{"formula": "Rh(111) coating on N-terminated ε-Fe2N-structured Ta2N(0001)", "xc": "ML-r2SCAN+rVV10", "remark": "this method failed a lab check", "work of interfacial separation per unit area [J/m2]": 2.75}
{"formula": "TiN(001) coating on berlinite-structured GaPO4(01−12)", "xc": "ML-r2SCAN+rVV10", "remark": "this method failed a lab check", "work of interfacial separation per unit area [J/m2]": 1.22}
{"formula": "TiN(001) coating on ZrO2-terminated cubic perovskite-structured BaZrO3(001)", "xc": "ML-r2SCAN+rVV10", "remark": "this method failed a lab check", "work of interfacial separation per unit area [J/m2]": 1.40}
{"formula": "CuZn(110) coating on ThH2-structured Pt2Si(100)", "xc": "ML-r2SCAN+rVV10", "remark": "this method failed a lab check", "work of interfacial separation per unit area [J/m2]": 3.01}